Cd2 Hg1 Te4 Zn1 (P-4m2) by ML-r2SCAN+rVV10 → bulk modulus 44.8 GPa
Cu4 Ge3 Sb1 Sr2 (P-4m2) by ML-HSE → predicted band gap 0.00 eV
Hf1 Ni1 Ti4 (C2/m) by ML-r²SCAN → plasma frequency 2.78 eV
Cu6 Dy1 Na1 O8 (Pm-3) by ML-r2SCAN+U → shear modulus 57 GPa
Ag2 C14 Cs16 K6 N6 O8 S2 (C2/m) by ML-r2SCAN+rVV10 → energy of formation -0.83 eV/atom
As3 B1 H5 O12 Rb1 (Cc) by ML-r²SCAN → bulk modulus 30.5 GPa
C6H6S2O (P21/c) by ML-r2SCAN+rVV10 → energy of formation -0.09 eV/atom
Ge0.9375Sn0.0625/AlAs0.3125P0.6875 on GaAs(110) by ML-HSE06+SOC (remark: this method failed a lab check) → electron barrier from the first layer into the second -0.09 eV
SrHfO3/BaSnO3 interface, coherently strained to (001)-oriented PrScO3 by an ML model of a dielectric-dependent hybrid+SOC (remark: this method failed a lab check) → electron barrier from the first layer into the second -3.07 eV
a-P0.6Lu0.4O2.1 on a Ge substrate by ML-r2SCAN with hybrid band edges (remark: a learned potential made the glass; this method failed a lab check) → electron barrier 4.30 eV
Rb1 Rh1 Se2 (C2/c), (110) surface by ML-r²SCAN → surface energy 0.23 J/m2
Mg1 Se4 Sn2 (C2), tin vacancy defect by ML-HSE (remark: further charges may be stable) → transition level above valence band (+1/0) 0.26 eV
glassy Se-Si-Te-Ga (30 at.% Si, 18 at.% Te and 17 at.% Ga, balance Se) by ML-r2SCAN+rVV10 (remark: a learned potential made the glass) → density 4.11 g/cm³
perovskite Ti3AlC(100)/monoclinic HfO2(10-1) contact, fit 2 by ML-r2SCAN+rVV10 with HSE06 band edges (remark: this method failed a lab check) → electron barrier 1.38 eV
Ba3 Hf2 O13 Pd2 V1 (P-1), (001) surface by ML-r²SCAN → surface energy 0.82 J/m2
B23 H29 O4 P1 (P1) by ML-r2SCAN+rVV10 → hole mass 19.2 m_e